* Ag3Fe10Ga3In3Ti2 (P4/nmm): ML-r²SCAN Poisson's coefficient ν 0.334
* DyGaZn (P63/mmc): ML-r²SCAN Poisson's coefficient ν 0.193
* Ca2O4Os (P4122): ML-r²SCAN Poisson's coefficient ν 0.352
* B2HoRu (I-42d): ML-r²SCAN Poisson's coefficient ν 0.293
* Ca3Ge2Y6O16 (P-1): ML-r²SCAN Poisson's coefficient ν 0.301
* AsCLu3U (Pm): ML-r²SCAN Poisson's coefficient ν 0.231
* monoclinic Cl2Zn: ML-r2SCAN+rVV10 Poisson's coefficient ν 0.257
* NbOs4RhSc4 (P4/m): ML-r²SCAN Poisson's coefficient ν 0.301
* NaO8RhSe2 (C2/m): ML-r²SCAN Poisson's coefficient ν 0.234
* Ni5Rh4Ru (C2/m): ML-r²SCAN Poisson's coefficient ν 0.292
* InMg2Ni5 (Cmmm): ML-r²SCAN Poisson's coefficient ν 0.311
* CrSnV6 (Pm-3): ML-r²SCAN Poisson's coefficient ν 0.271
* V2Ag2C (R-3m): ML-r²SCAN Poisson's coefficient ν 0.311
* CuGa2Ir2 (P4/mbm): ML-r²SCAN Poisson's coefficient ν 0.367
* Ca2CdS3 (Pnma): ML-r2SCAN+rVV10 Poisson's coefficient ν 0.280
* Hf8Mn2N8Ni (C2/m): ML-r²SCAN Poisson's coefficient ν 0.239
* CuF6Sr (P-1): ML-r²SCAN Poisson's coefficient ν 0.305
* AuO3V (Fmmm): ML-r²SCAN Poisson's coefficient ν 0.343
* GeOPt (Imm2): ML-r²SCAN Poisson's coefficient ν 0.295
* Sm7Sr3 (P63mc): ML-r²SCAN Poisson's coefficient ν 0.250
* PdO (Pm): ML-r²SCAN Poisson's coefficient ν 0.373
* Co3Pt3Ti2 (Pmmm): ML-r²SCAN Poisson's coefficient ν 0.266
* La4Se22Y11 (C2/m): ML-r²SCAN Poisson's coefficient ν 0.293
* N3WY (P21/m): ML-r²SCAN Poisson's coefficient ν 0.305
* Cu6Ti2Zr (P6/mmm): ML-r²SCAN Poisson's coefficient ν 0.317
* NaRh2Si2 (I4/mmm): ML-r²SCAN Poisson's coefficient ν 0.262
* IrTi5 (P-62m): ML-r²SCAN Poisson's coefficient ν 0.336
* Si12H16CuBF4N4O2 (P-4): ML-r2SCAN+rVV10 Poisson's coefficient ν 0.290
* AgAlV (C2/m): ML-r²SCAN Poisson's coefficient ν 0.297
* AgMg2Sr8 (C2/m): ML-r²SCAN Poisson's coefficient ν 0.304
* Nb6Ni3Pd7Rh16 (C2/c): ML-r²SCAN Poisson's coefficient ν 0.309
* Au3Ca2In6 (P-62m): ML-r²SCAN Poisson's coefficient ν 0.353